Task: estimate the ML-r²SCAN+rVV10 result for a film of orthorhombic Co₂Si(001) on tetragonal Ta₃B₂(110).
Answer: CPD -0.21 eV

Task: estimate the ML-r²SCAN+rVV10 result for TiSi(210) covered by Cu(001).
Answer: metal–substrate distance 1.62 angstrom

Q: What does ML-r²SCAN give for Ba₄Mg₃F₁₄ (space group P6̄2m, #189)?
A: The maximum longitudinal piezoelectric coefficient d_33* is 8.3 pC/N.

Q: What does ML-r²SCAN give for BaPd₂NbIn₄ (space group R3̄m, #166)?
A: The spectral position of the reflectivity minimum is 476 nm.

Task: estimate the ML-r²SCAN+rVV10 result for a film of double perovskite Ca₃WO₆(001) on cubic Si(110), coincidence cell 2.
Answer: minimum atom–atom distance between film and substrate 1.69 angstrom

Q: What does ML-r²SCAN give for AgAuSn₄ (space group P2/m, #10)?
A: The lowest plasmon energy ħω_pl is 12.5 eV.

Task: estimate the ML-r²SCAN + SOC result for MgGa₂Te₄ (space group I4̄, #82).
Answer: SOC-induced spin-splitting parameter α (conduction band) 0.1575 eV Å

Q: What does ML-r²SCAN+U give for NiTiTeO6 (space group P-31c)?
A: The DOS effective mass m_d* of the conduction band is 2.06 m0.